Properties predicted by machine learning for known or invented materials:

crystal & symmetry & method & bulk modulus [GPa] \\
\hline
Na-Al-Pt compound Na$_2$Al$_3$Pt & R$\bar{3}$ & ML-r2SCAN+rVV10 & 55 \\
Sc-Mo-Zn compound Sc$_6$MoZn & Cc & ML-r2SCAN & 66 \\
rubidium sodium gallium hydride (RbNaGa$_2$H$_8$) & R$\bar{3}$ & ML-r2SCAN & 11.1 \\
mercury phosphide (HgP) & C2/m & ML-r2SCAN+rVV10 & 34.4 \\